Estimates, from a fitted model

Eu1 Mo2 displays an ML-estimated rigidity modulus of 40 GPa.